Estimates, from a fitted model

For each compound: ML-estimated melting point [K]; ML-estimated bulk modulus [GPa]
BeTl6Co3I12Cl2 638 16.1
K3LaI6 825 11.2
As2PtO6 1238 171
CsCoBr3 807 15.8
Ce2Ga 1183 40.3
Sm26Ir8Al9 1252 65
CsGd2Li3Te5 1375 25.5
Al2Hg2GeBr12 459 10.7
Rb3GdAl2PdCl14 656 13.6
Co5Si 1479 198
EuMgTl 1060 34.0
In6B2Mo2Pt3 1284 138
boron monoxide 1035 43.1
SrPdCl4 818 30.0
LaGe3 1374 67
SeMn2 1370 64
Ir2NiSb 1656 226
SrCo2Mg 1027 44.6
Ti3GeO8 1802 207
GdCoO3 2041 177
TlSn2Br5 559 18.0
Rb3Er2Br9 1005 15.0
Hf2Zr3Sn5 1903 105
K2Eu3 778 8.8